Q: What does ML-r2SCAN+rVV10 give for K2CdThS4 (space group P2/m)?
A: The mean electron mass is 0.71 m_e.

Task: estimate the ML-r2SCAN+rVV10 result for ZrH₂C₃BrN₃ (space group P1̄, No. 2).
Answer: mean electron mass 3.7 m_e